Neural-network predictions for known or invented materials.

SrHf0.5Sn0.5O3/KNbO3 on LaAl0.25In0.75O3(001)
functional: an ML model of a dielectric-dependent hybrid + spin-orbit coupling
remark: this method failed a lab check
conduction-band edge of the second layer above that of the first layer: -3.21 eV

ZrPt2Ge (space group P63/mmc), (0001) slab
functional: ML-RPBE
energy of sulfur adsorption with the revised Perdew–Burke–Ernzerhof (RPBE) functional: -1.80 eV

Zn3SeS2 (space group Cc), Al_Zn, in the growth that favours it most
functional: ML-r²SCAN with HSE06 band edges
remark: further charges may be stable
formation energy with the Fermi level at midgap: -0.23 eV

ZrSiTe/1L ZrSe2 contact
functional: ML-r²SCAN+rVV10
unrelaxed work of separation W_sep: 0.27 J/m^2